| Crystal | Space group | System | Functional | Remark | (0/1+) defect level above the top of the valence band [eV] |
|---|---|---|---|---|---|
| Ga₄SbAsP₂ | I-4 | P monovacancy (VP) | ML-r²SCAN+rVV10 with HSE06 band edges | further charges may be stable | 0.54 |
| C₂₄H₂₄BN | I-42m | Os atom occupying a N lattice site (OsN) | ML-r²SCAN+rVV10 with HSE06 band edges | further charges may be stable | 1.34 |
| Ca₂C | Fm-3m | native Ca interstitial (Caᵢ) | ML-DD-RSH-CAM | further charges may be stable | 1.37 |
| HfSnS3 | Pnma | Po on Sn's site | ML-HSE06 | further charges may be stable | 0.88 |
| Ga₄SiO₈ | C2/m | Mg atom occupying a Ga lattice site (MgGa) | ML-HSE06 | further charges may be stable | 0.17 |
| Ca₆AlP₅ | P6₃/mcm | Ca-on-Al antisite defect (CaAl) | ML-r²SCAN+rVV10 with HSE06 band edges | further charges may be stable | 0.15 |
| C₁₁H₁₁N₃O | P2₁ | O monovacancy (VO) | ML-DD-RSH-CAM | further charges may be stable | 1.42 |
| GaAu3N4 | Pm | N on Au's site | ML-HSE06 | further charges may be stable | 0.47 |
| Y₃Cu₃Sb₄ | I-43d | H interstitial (Hᵢ) | ML-DD-RSH-CAM | further charges may be stable | 0.50 |
| CrPSe | P2₁/c | Br atom occupying a Se lattice site (BrSe) | ML-r²SCAN with HSE06 band edges | further charges may be stable | 0.89 |
| Ca₃SeO₆ | R-3 | native Ca interstitial (Caᵢ) | ML-HSE06 | further charges may be stable | 3.33 |
| MgHgCd₂Se₄ | I-42m | Al atom occupying a Mg lattice site (AlMg) | ML-r²SCAN+rVV10 with HSE06 band edges | further charges may be stable | 1.60 |
| Sr₆CaZr(BO₃)₆ | R-3 | Se atom occupying an O lattice site (SeO) | ML-HSE06 | further charges may be stable | 1.34 |
| HfS₂ (hafnium disulfide) | P-3m1 | Ta atom occupying a Hf lattice site (TaHf) | ML-r²SCAN+rVV10 with HSE06 band edges | further charges may be stable | 1.33 |
| LiPrO₂ | P2₁/c | Y atom occupying a Li lattice site (YLi) | ML-DD-RSH-CAM | further charges may be stable; 4f levels left out | 5.38 |
| Ag₂BeSnSe₄ | I-4 | Se monovacancy (VSe) | ML-r²SCAN with HSE06 band edges | further charges may be stable | 0.20 |